A fitted model's guesses for real and hypothetical materials.

With ML-r2SCAN+rVV10, we obtain for the CuTe2Br bilayer (remark: this method failed a lab check) a W_sep of 0.314 J m⁻².
Calculations on Mg4PdIn3 [P4/mmm, #123] with ML-r2SCAN meta-GGA yield a ħω_p of 7.72 eV.